Learned estimates of DFT results for possibly hypothetical materials

We ran ML-HSE06 on Sr-site Li in As2 Mn2 Sr1 (P-3m1, No. 164) (remark: further charges may be stable) and found that its (0/1-) thermodynamic transition level above the valence band edge is 0.06 eV.
We ran ML-HSE06 on Ga2AsO4I (P-1) and found that its estimated bandgap energy is 3.68 eV.
When monolayer SnS on AuIn2(111) is calculated with ML-r²SCAN+rVV10 with HSE06 band edges (remark: this method failed a lab check), the n-type Schottky barrier is 0.83 eV.
When Cu5 In2 Sr1 (Immm, No. 71) is calculated with ML-r2SCAN, the estimated bandgap energy is 0.00 eV.
We ran ML-r2SCAN on melt-quenched amorphous Zn-Si-Zr-O (cation ratio Zn:Si:Zr = 53:29:18) (remark: a learned potential made the glass) and found that its dielectric constant κ (static) is 11.6.
When Mo2 O7 Y2 (I4_1/a, No. 88) is calculated with ML-HSE06, the ε_∞ is 5.70.
When (Ra,Ce)O_x-inserted amorphous SiO2/HfO2 (inserted cations: 75% Ra, 25% Ce) is calculated with ML-r2SCAN (remark: a learned potential made the glass; this method failed a lab check; the HfO2 is largely crystalline), the threshold voltage shift is -0.909 V.
When Ga1 Mn4 Nb1 (F-43m, No. 216) is calculated with ML-r2SCAN, the enthalpy of formation is 0.01 eV per atom.
When amorphous As oxynitride with 19% N is calculated with ML-HSE06 (remark: a learned potential made the glass), the estimated E_gap (incl. tail states) is 3.41 eV.
We ran ML-r2SCAN on paired Ge-on-Ti and Ti-on-Ge antisites in Ge3 Ti5 (I4/mcm, No. 140) (charge: 0) and found that its antisite pair formation energy (nearby sites) is 3.10 eV.
We ran ML-r²SCAN+rVV10 with HSE06 band edges on S-site Cl in SrS (strontium sulfide) (Fm-3m, No. 225) (remark: further charges may be stable) and found that its (1+/0) thermodynamic transition level above the valence band edge is 3.42 eV.
When amorphous W50Co35B9Ge6 is calculated with ML-r2SCAN (remark: a learned potential made the glass; the modulus is about 15% above a fully relaxed glass's), the Young modulus is 205 GPa.
When Fm-3m PrH2(110) on Fm-3m Mg2Si(111) is calculated with ML-r²SCAN+rVV10 (remark: this method failed a lab check), the work of separation W_sep is 1.13 J m-2.
We ran ML-r2SCAN on Zr12BeHN13 (I4/mmm) and found that its intrinsic resistivity at 300 K is 29.1 micro-ohm cm.
When hexagonal zirconium diboride (10-11)/cubic sodium bromide (100) is calculated with ML-r²SCAN+rVV10 (remark: this method failed a lab check), the work of separation W_sep is 0.50 J m-2.
We ran ML-r²SCAN+rVV10 on Ho1 Pd2 Si2 (I4/mmm, No. 139) and found that its rigidity modulus is 61 GPa.